Estimated by a model fitted to DFT

ML-predicted HSE06 gives substitutional Na on the Cu site paired with the Co interstitial at nearest-neighbour distance in cuprite Cu2O (remark: shallow levels aren't counted) a (+1/0) level measured from the valence band maximum of 1.51 eV.